| compound | space group | theory | reflectivity at the dip [%] |
|---|---|---|---|
| SrLaIn4 | P-6m2, #187 | ML-DFT-r2SCAN | 53 |